Rough figures, taken from calculations and perturbed at random

4H-SiC, Si_C-C_i pair by approximate HSE06 (remark: Si_C–C_i(+4) has rearranged away from the named sites; Si_C–C_i(+4) may not be converged; Si_C–C_i(+2) has rearranged away from the named sites) -> CBM-referenced depth of ε(+4/+2) 2.23 eV
monoclinic ZrO2 (P21/c), extra F atom between lattice sites immediately neighbouring Y substituting for Zr by approximate HSE06 (remark: Y_Zr–F_i can rearrange into a lower defect; F_i can rearrange into a lower defect) -> binding energy (attraction positive) for Y_Zr(-1) + F_i(-1) → Y_Zr–F_i(-2) 0.58 eV
HfZrO4 (Pc), La_Hf-Sr_Hf complex, an ordered alloy by approximate HSE06 (remark: the host may rearrange around La_Hf–Sr_Hf(+2); the host may rearrange around La_Hf(+1); the host may rearrange around Sr_Hf(+1)) -> energy released by the reaction La_Hf(+1) + Sr_Hf(+1) → La_Hf–Sr_Hf(+2) 0 eV
monoclinic HfO2 (P21/c), complex of a lanthanum atom occupying a hafnium site and substitutional scandium on the hafnium sublattice by approximate HSE06 -> charge-conserving binding energy for La_Hf(-1) + Sc_Hf(-1) → La_Hf–Sc_Hf(-2) -0.05 eV
θ-Al2O3, nearest-neighbour pair of H at an interstitial site and the Hf_Al substitutional defect by approximate HSE06 -> 0/-1 ionization level above the VBM 6.66 eV
zinc-blende CdTe, Ga_Cd-P_Te complex by approximate HSE06 (remark: the host may rearrange around P_Te(+1)) -> binding energy (Fermi level at the valence band's top) 0.51 eV
wurtzite AlN (P63mc), C_N-H_i pair by approximate HSE06 -> 0/-2 thermodynamic level below the CBM 1.63 eV
Y2O3 (Ia-3), N hopping via vacancies, bixbyite, on O's site, paired with a vacancy of O, charge -1 by approximate r2SCAN (remark: At the highest saddle the closed shell isn't the lowest electronic state) -> migration energy (in all three dimensions) 2.97 eV